* Sc2Ir [Pnma]: ML-DFT (r2SCAN) free-carrier plasma frequency 2.53 eV